Values estimated by a neural network for real and hypothetical materials (not calculations).

- CrMoSi (space group Pnma), (100) facet: ML-DFT-r2SCAN work function 4.12 eV
- ThSe (100)/SrTiO3 (100) interface: ML-r2SCAN+rVV10 (remark: this method failed a lab check) work of separation per unit area 1.86 J/m2